| Crystal | Theory | Remark | Dens. [g cm⁻³] |
|---|---|---|---|
| amorphous Si59P22Hf19 oxide | ML-r2SCAN+rVV10 | a learned potential made the glass | 3.32 |
| a-Ti–Ca–W–Ta (53 at.% Ti, 27 at.% Ca, 11 at.% W and 9 at.% Ta) | ML-r2SCAN | a learned potential made the glass | 5.13 |
| non-crystalline aluminum phosphorus oxynitride (Al0.73P0.27O0.708N0.708) | ML-r2SCAN+rVV10 | a learned potential made the glass | 3.07 |
| non-crystalline aluminum zirconium oxynitride (Al0.87Zr0.13O1.1N0.31) | ML-r2SCAN+rVV10 | a learned potential made the glass | 3.52 |
| amorphous Zr38Ti32Ta30 oxide | ML-r2SCAN+rVV10 | a learned potential made the glass | 5.88 |
| non-crystalline aluminum silicon scandium oxynitride (Al0.56Si0.34Sc0.1O0.668N0.668) | ML-r2SCAN+rVV10 | a learned potential made the glass | 3.11 |
| non-crystalline Zn0.61La0.36In0.03Ox | ML-r2SCAN+rVV10 | a learned potential made the glass | 5.96 |
| non-crystalline Si0.5Zr0.27B0.23Ox | ML-r2SCAN+rVV10 | a learned potential made the glass | 2.97 |
| non-crystalline silicon aluminum oxynitride (Si0.54Al0.46O0.35N0.947) | ML-r2SCAN+rVV10 | a learned potential made the glass | 3.04 |
| non-crystalline Ge–Sb–Te (8 at.% Ge, 13 at.% Sb and 79 at.% Te) | ML-r2SCAN+rVV10 | a learned potential made the glass | 5.72 |
| non-crystalline Ti0.67Ta0.26Si0.07Ox | ML-r2SCAN+rVV10 | a learned potential made the glass | 5.01 |
| amorphous Si58Mo31Ti11 oxynitride with 50% N | ML-r2SCAN+rVV10 | a learned potential made the glass | 3.91 |
| non-crystalline Ti0.46Te0.34Al0.2Ox | ML-r2SCAN+rVV10 | a learned potential made the glass | 4.38 |
| amorphous Si67Co24Ge9 oxynitride with 67% N | ML-r2SCAN+rVV10 | a learned potential made the glass | 3.54 |
| a-Co–Fe–Y–Sb (40 at.% Co, 27 at.% Fe, 16 at.% Y and 17 at.% Sb) | ML-r2SCAN | a learned potential made the glass | 7.26 |
| non-crystalline Al0.41Sn0.37Zn0.22Ox | ML-r2SCAN+rVV10 | a learned potential made the glass | 5.19 |
| amorphous Sn65Nb19Te16 oxide | ML-r2SCAN+rVV10 | a learned potential made the glass | 5.93 |
| non-crystalline Sn0.34In0.27Ga0.23Zn0.16Ox | ML-r2SCAN+rVV10 | a learned potential made the glass | 6.31 |
| amorphous Co78B16Zn6 | ML-r2SCAN | a learned potential made the glass | 8.44 |
| non-crystalline SiTiOx (Si:Ti = 69:31) | ML-r2SCAN+rVV10 | a learned potential made the glass | 2.55 |
| a-Co–Ta–P (81 at.% Co, 4 at.% Ta and 15 at.% P) | ML-r2SCAN | a learned potential made the glass | 8.92 |
| amorphous iron-scandium-cobalt (70 at.% Fe, 20 at.% Sc and 10 at.% Co) | ML-r2SCAN | a learned potential made the glass | 6.44 |
| non-crystalline Ga–As–Sb (8 at.% Ga, 23 at.% As and 69 at.% Sb) | ML-r2SCAN+rVV10 | a learned potential made the glass | 5.89 |
| non-crystalline Ge–Te–Se (19 at.% Ge, 27 at.% Te and 54 at.% Se) | ML-r2SCAN+rVV10 | a learned potential made the glass | 4.65 |
| non-crystalline Sc–Ge–Se (12 at.% Sc, 42 at.% Ge and 46 at.% Se) | ML-r2SCAN+rVV10 | a learned potential made the glass | 4.66 |
| non-crystalline Zr0.73Al0.2W0.07Ox | ML-r2SCAN+rVV10 | a learned potential made the glass | 5.31 |
| amorphous P61B18La11Al10 oxynitride with 13% N | ML-r2SCAN+rVV10 | a learned potential made the glass | 2.95 |
| non-crystalline Ge–Sb–Se–S (44 at.% Ge, 22 at.% Sb, 22 at.% Se and 12 at.% S) | ML-r2SCAN+rVV10 | a learned potential made the glass | 4.96 |
| a-Ni–Zr (55 at.% Ni and 45 at.% Zr) | ML-r2SCAN | a learned potential made the glass | 7.71 |
| non-crystalline Si0.48In0.48Ge0.04Ox | ML-r2SCAN+rVV10 | a learned potential made the glass | 4.51 |
| a-Ta–Ni (53 at.% Ta and 47 at.% Ni) | ML-r2SCAN | a learned potential made the glass | 14.19 |
| a-Zr–Ti–B–P (77 at.% Zr, 10 at.% Ti, 9 at.% B and 4 at.% P) | ML-r2SCAN | a learned potential made the glass | 6.18 |